Learned estimates of DFT results (not simulated directly)

At the ML-HSE06 level, NbVO4 (space group C2/c) shows an estimated band gap Eg of 2.25 eV.
At the ML-r2SCAN+rVV10 level, a neutral Te vacancy in Ca2Sr2GeTe2 (space group Fdd2) (Te-rich) shows a ΔEf of 4.53 eV.
According to ML-r2SCAN+rVV10, β-Ti(H2PO4)(PO4) has a hole mass of 5.5 mₑ.
At the ML-r2SCAN level, amorphous Ge19Zn14Se67 (remark: a learned potential made the glass) shows a zero-frequency dielectric constant of 9.3.
At the ML-r2SCAN+rVV10 level, Ge–Sb–Se glass (9 at.% Ge, 12 at.% Sb and 79 at.% Se) (remark: a learned potential made the glass) shows a material density of 4.52 g/cm^3.
At the ML-HSE06 with spin-orbit coupling where it matters, over all directions level, SrCaTe10Ru4 (space group P1) shows a conduction-band effective mass of 0.76 mₑ.
At the ML-HSE06 level, a (100)-oriented surface of SrMn2P2 (space group Pnma) (from the bulk band edges) shows an ionisation energy of 3.97 eV.
According to ML-r2SCAN+rVV10 with HSE06 band edges, Pnma NdRhO3(001) on R-3m Sr3V2O8(01-12) (remark: 4f levels left out) has a band offset VBM(NdRhO3) − VBM(Sr3V2O8) of 2.12 eV.
At the ML-r2SCAN+rVV10 level, Ba2BiAt (space group R-3m) shows a formation energy per atom of -1.48 eV/atom.
At the ML-r2SCAN+rVV10 level, C12H20N2O2S (space group P2_1) shows a conduction-band effective mass of 6.3 mₑ.
According to ML-r2SCAN, Ta0.61Nb0.21Bi0.18Ox glass (remark: a learned potential made the glass) has a zero-frequency dielectric constant of 21.9.
At the ML-r2SCAN level, KBrO2 (space group Cmcm) shows a formation energy per atom of -0.68 eV/atom.
At the ML-r2SCAN level, Ba in Cu at 450 K shows a grain boundary segregation free energy of -2.33 eV.
According to ML-HSE06 with spin–orbit coupling, the ZnSTe (81.25% Te)–MgSe heterointerface, strained to Zn0.25Cd0.75Se (001) (remark: this method failed a lab check) has a band offset CBM(MgSe) − CBM(ZnS0.1875Te0.8125) of -0.01 eV.
According to ML-r2SCAN+rVV10, Si-Sr-O-N glass (cation ratio Si:Sr = 90:10, N/(N+O) = 0.15) (remark: a learned potential made the glass) has a formation energy E_f of -2.67 eV/atom.
At the ML-r2SCAN+U level, Cs2U3MoO12 (space group R-3m) shows a bulk modulus of 98 GPa.
At the ML-r2SCAN level, a (110)-oriented surface of Au3Rh2 (space group Immm) shows an energy of hydrogen adsorption with the regularized-restored SCAN (r²SCAN) functional of -0.47 eV.
At the ML-r2SCAN level, the (21-34) surface of CsTh2As3 (space group R3m) shows an ionisation energy of 3.62 eV.
According to ML-r2SCAN, a Fe3Ge/GaSb(110) Schottky contact has an interfacial energy of 1.97 J/m^2.
According to ML-r2SCAN+rVV10, Se–S glass (12 at.% Se and 88 at.% S) (remark: a learned potential made the glass) has a formation energy E_f of 0.06 eV/atom.
According to ML-r2SCAN with HSE06's shift, Si0.44B0.26Ca0.16Al0.14Ox glass (remark: a learned potential made the glass; this method failed a lab check) has an estimated Tauc bandgap Eg of 7.02 eV.
According to ML-r2SCAN+rVV10 with HSE06 band edges, tetragonal TiAl(101) on a cubic GaP(110) substrate, coincidence cell 2 (remark: this method failed a lab check) has a Schottky barrier Φn of 0.98 eV.
At the ML-r2SCAN level, the (001) surface of LaOI (space group P4/nmm) shows an ionisation energy of 6.94 eV.
According to ML-r2SCAN+rVV10, Rb3Tl8Pt2Br2Cl18 (space group P21/m) has a conduction-band effective mass of 7.1 mₑ.